Values estimated by a neural network for materials that may not exist (not calculations).

ML-r2SCAN+rVV10 run on Bi2TaAsO8 (P-1) finished: formation enthalpy = -1.93 eV per atom
ML-r2SCAN with hybrid band edges run on amorphous Al0.9B0.1O1.5/4H-SiC insulator-semiconductor interface (remark: a learned potential made the glass; this method failed a lab check) finished: electron injection barrier = 1.11 eV
ML-r2SCAN+U run on tetragonal NiPtTeO6 (P4_2nm) finished: effective mass (holes) = 6.1 m_e
ML-DFT-r2SCAN run on Re (P63/mmc), dilute Y solute finished: dissolution energy from the elemental solute = 2.71 eV